NdMg2SbO6 (R-3), Vac(Mg) by ML-r2SCAN with HSE06 band edges (remark: further charges may be stable; 4f levels left out) → transition level above valence band (0/-1) 1.39 eV